The numbers that follow are not calculations or measurements: all are machine-learned estimates of what the specified method would give. Some random noise has been added.

Property: dopant segregation energy (best interface site relative to the semiconductor interior, negative if the interface is preferred); system: the BeCu/SiGe(001) heterointerface hosting Nb at an interstitial site (remark: an idealized interface); ML-estimated r2SCAN value: -1.9 eV.
Modelling Mg(0001) in contact with ζ-Fe2N-type Mo2C(111) across an interface containing Al at 1.08 monolayer coverage (remark: this method has passed no lab check, and failed one on pairs that react) with ML-estimated r2SCAN+rVV10, one finds that the relaxed work of adhesion is 2.1 J/m2.
[ML-estimated HSE06] The binding energy (neutral pair relative to its separate neutral parts, positive if bound) for a complex of a vacancy on the S sublattice and the Si_S substitutional defect at nearest-neighbour separation in bulk 2H-MoS2 is 0.8 eV.
If you need the pairwise binding energy for an extra C atom between lattice sites as a nearest neighbour of Au on the Si sublattice in SiGe, ordered as zinc blende (the real alloy is random) (remark: all defects neutral), ML-estimated HSE06 gives 1.0 eV.
